Task: estimate the ML-r2SCAN with HSE06 band edges result for a RuGa contact to ZnO (101̄0) (remark: this method failed a lab check).
Answer: Schottky barrier Φn -0.02 eV

Task: estimate the ML-r2SCAN with HSE06 band edges result for NiAs on Ga2AsP(110) (remark: this method failed a lab check).
Answer: Schottky barrier Φn 1.10 eV

Q: What does ML-r2SCAN with HSE06 band edges give for a Cr contact to Si (001) (remark: this method failed a lab check)?
A: The Schottky barrier Φn is 0.54 eV.

Q: What does ML-r2SCAN with HSE06 band edges give for a CoSn₂ contact to AlGaAs₂ (001) (remark: this method failed a lab check)?
A: The Schottky barrier Φn is 1.00 eV.

Task: estimate the ML-r2SCAN with HSE06 band edges result for a RuGa contact to GaN (101̄0) (remark: this method failed a lab check).
Answer: Schottky barrier Φn 1.25 eV

Task: estimate the ML-r2SCAN with HSE06 band edges result for a Nb₃Au contact to Ge (001) (remark: this method failed a lab check).
Answer: Schottky barrier Φn 0.49 eV

Task: estimate the ML-r2SCAN with HSE06 band edges result for a RuB₂ contact to Ga₂AsP (001) (remark: this method failed a lab check).
Answer: Schottky barrier Φn 1.06 eV

Task: estimate the ML-r2SCAN with HSE06 band edges result for a V₃Si contact to SiGe (110) (remark: this method failed a lab check).
Answer: Schottky barrier Φn 0.60 eV

Q: What does ML-r2SCAN with HSE06 band edges give for RuZn3 on SiGe(110) (remark: this method failed a lab check)?
A: The Schottky barrier Φn is 0.69 eV.

Task: estimate the ML-r2SCAN with HSE06 band edges result for a NbZn₃ contact to SiGe (001) (remark: this method failed a lab check).
Answer: Schottky barrier Φn 0.59 eV

Q: What does ML-r2SCAN with HSE06 band edges give for a ScNi₂Ga contact to AlSb (001) (remark: this method failed a lab check)?
A: The Schottky barrier Φn is 0.69 eV.

Task: estimate the ML-r2SCAN with HSE06 band edges result for a NiSi contact to GaN (0001) (remark: this method failed a lab check).
Answer: Schottky barrier Φn 0.89 eV